| Compound | Theory | Remark | Electron barrier from the first layer into the second [eV] |
|---|---|---|---|
| Ca0.5Pb0.5SnO3/Y0.5Bi0.5ScO3 heterostructure, coherently strained to (001)-oriented SrTiO3 | an ML model of a dielectric-dependent hybrid with spin–orbit coupling | this method failed a lab check | 0.91 |
| SrSn0.25Ti0.75O3/K0.5Ag0.5Nb0.75Sb0.25O3 heterostructure, coherently strained to (001)-oriented SrTiO3 | an ML model of a dielectric-dependent hybrid with spin–orbit coupling | this method failed a lab check | -0.65 |
| NaTaO3/BaTiO3 heterostructure, coherently strained to (001)-oriented PbSnO3 | an ML model of a dielectric-dependent hybrid with spin–orbit coupling | this method failed a lab check | -0.53 |
| β-(Al0.625Ga0.375)2O3/β-(In0.125Ga0.875)2O3 heterostructure, coherently strained to (−201)-oriented β-Al1.25In0.25Ga0.5O3 | an ML model of a dielectric-dependent hybrid with spin–orbit coupling | this method failed a lab check | -1.14 |
| PbHf0.5Sn0.5O3/KNbO3 heterostructure, coherently strained to (001)-oriented NdScO3 | an ML model of a dielectric-dependent hybrid with spin–orbit coupling | this method failed a lab check | -1.09 |
| SrSn0.75Ge0.25O3/Ba0.5Sr0.5Hf0.25Ti0.75O3 heterostructure, coherently strained to (001)-oriented Ca0.5Pb0.5Zr0.5Ge0.5O3 | an ML model of a dielectric-dependent hybrid with spin–orbit coupling | this method failed a lab check | 0.08 |
| BaHf0.75Ti0.25O3/KNbO3 heterostructure, coherently strained to (001)-oriented KTaO3 | an ML model of a dielectric-dependent hybrid with spin–orbit coupling | this method failed a lab check | -1.40 |
| Ba0.5Ca0.5TiO3/AgTaO3 heterostructure, coherently strained to (001)-oriented Ba0.5Pb0.5SnO3 | an ML model of a dielectric-dependent hybrid with spin–orbit coupling | this method failed a lab check | 0.29 |
| SrSnO3/SrHfO3 on LaInO3(001) | an ML model of a dielectric-dependent hybrid with spin–orbit coupling | this method failed a lab check | 2.52 |
| β-(In0.125Ga0.875)2O3/β-AlIn0.5Ga0.5O3 heterostructure, coherently strained to (−201)-oriented β-Al0.75In0.5Ga0.75O3 | an ML model of a dielectric-dependent hybrid with spin–orbit coupling | this method failed a lab check | 0.40 |
| AgNbO3/LaScO3 on SrTiO3(001) | an ML model of a dielectric-dependent hybrid with spin–orbit coupling | this method failed a lab check | 3.20 |
| Y0.5Bi0.5ScO3/Sr0.5Pb0.5Sn0.5Ti0.5O3 heterostructure, coherently strained to (001)-oriented KNbO3 | an ML model of a dielectric-dependent hybrid with spin–orbit coupling | this method failed a lab check | -0.60 |
| LaInO3/BaTiO3 heterostructure, coherently strained to (001)-oriented AgSbO3 | an ML model of a dielectric-dependent hybrid with spin–orbit coupling | this method failed a lab check | -1.76 |
| KTa0.5Nb0.5O3/SrSnO3 heterostructure, coherently strained to (001)-oriented KTaO3 | an ML model of a dielectric-dependent hybrid with spin–orbit coupling | this method failed a lab check | 0.68 |
| Na0.5Ag0.5TaO3/KNbO3 on PrScO3(001) | an ML model of a dielectric-dependent hybrid with spin–orbit coupling | this method failed a lab check | -0.88 |
| LaLuO3/SrSnO3 on PbTiO3(001) | an ML model of a dielectric-dependent hybrid with spin–orbit coupling | this method failed a lab check | -3.26 |
| AgNbO3/NaTa0.25Nb0.75O3 on SrTiO3(001) | an ML model of a dielectric-dependent hybrid with spin–orbit coupling | this method failed a lab check | 0.41 |
| KNb0.75Sb0.25O3/KNbO3 heterostructure, coherently strained to (001)-oriented Ba0.5Sr0.5TiO3 | an ML model of a dielectric-dependent hybrid with spin–orbit coupling | this method failed a lab check | -0.08 |
| PbGeO3/BiAlO3 heterostructure, coherently strained to (001)-oriented Ba0.5Sr0.5TiO3 | an ML model of a dielectric-dependent hybrid with spin–orbit coupling | this method failed a lab check | 1.65 |
| β-(In0.125Ga0.875)2O3/β-(Al0.75In0.25)2O3 heterostructure, coherently strained to (001)-oriented β-Al0.5In0.25Ga1.25O3 | an ML model of a dielectric-dependent hybrid with spin–orbit coupling | this method failed a lab check | 0.95 |
| K0.5Na0.5NbO3/Sr0.5Ca0.5Hf0.75Sn0.25O3 heterostructure, coherently strained to (001)-oriented LaGa0.25Sc0.75O3 | an ML model of a dielectric-dependent hybrid with spin–orbit coupling | this method failed a lab check | 3.16 |
| β-Al1.5In0.25Ga0.25O3/β-Al0.5In0.5GaO3 heterostructure, coherently strained to (−201)-oriented β-Al0.75In0.25GaO3 | an ML model of a dielectric-dependent hybrid with spin–orbit coupling | this method failed a lab check | -0.86 |
| β-AlIn0.25Ga0.75O3/β-Al1.5In0.25Ga0.25O3 heterostructure, coherently strained to (001)-oriented β-Al0.5In0.25Ga1.25O3 | an ML model of a dielectric-dependent hybrid with spin–orbit coupling | this method failed a lab check | 0.32 |
| PbHfO3/Ba0.5Ca0.5Hf0.5Ti0.5O3 heterostructure, coherently strained to (001)-oriented PrScO3 | an ML model of a dielectric-dependent hybrid with spin–orbit coupling | this method failed a lab check | 0.03 |